Approximate values from a learned model for possibly hypothetical materials (not simulated directly).

## cubic Ga₃Al₅O₁₂ (F23, cubic)
ML-HSE06+D3 results
remark: without LO-TO splitting
highest zone-center phonon: 859 cm⁻¹

## film of Ba₂OTe(001) on SnO₂(100)
ML-r2SCAN+rVV10 results
remark: this method failed a lab check
work of separation: 0.55 J/m²

## tetragonal Pd₄Pt₄Mg (301) (I4/mmm, tetragonal)
ML-RPBE results
adsorption energy of C by RPBE: 1.82 eV

## rhombohedral NbInGe₄Te₉ (112̄6) (R3̄m, rhombohedral)
ML-r2SCAN+rVV10 results
surface energy: 0.32 J/m²

## Pd₅B₂(100) on top of GdVO₄(110)
ML-r2SCAN+rVV10 with HSE06 band edges results
remark: this method failed a lab check; 4f levels left out
electron barrier: 0.49 eV

## orthorhombic Cr₂GaNi₃ (001) (Pmma, orthorhombic)
ML-r2SCAN results
surface energy: 1.95 J/m²

## In7AlSb8 (F-43m), Mg on In's site
ML-r2SCAN+rVV10 with HSE06 band edges results
remark: further charges may be stable
transition level above valence band (0/-1): 0.03 eV

## cubic CaTiO₃ (Pm3̄m, cubic)
ML-r2SCAN results
mean linear thermal expansion at 300 K: 12.0 ppm/K

## GaSb(001) covered by LaPt₂
ML-r2SCAN with HSE06 band edges results
remark: this method failed a lab check
electron barrier: 0.16 eV

## orthorhombic Ca₂MgTi₈Sn₂Ge₅O₂₇ (Pmmn, orthorhombic)
ML-r2SCAN results
formation energy: -2.67 eV per atom

## ZrIn2Cu2SnO6 (Cm), (010) surface
ML-r2SCAN results
adsorption energy of N by r2SCAN: 1.58 eV

## AlN(0001̄) covered by TaB₂
ML-r2SCAN results
interface energy: 1.58 J/m²

## monoclinic Fe₅Ge₂ (C2/c, monoclinic)
ML-r2SCAN results
phonon-limited resistivity at 300 K: 38.9 μΩ cm

## monoclinic Cd₂Zr₃O₈ (C2/m, monoclinic), carbon replacing oxygen (CO)
ML-r2SCAN with HSE06 band edges results
remark: further charges may be stable
transition level above valence band (0/-1): 2.91 eV

## crystalline W3Ta on amorphous HfSiO4
ML-r2SCAN results
remark: a learned potential made the glass
unrelaxed work of separation: 2.14 J/m²

## triclinic Zr₁₉Si₂₀ (P1̄, triclinic)
ML-r2SCAN results
bulk modulus: 143 GPa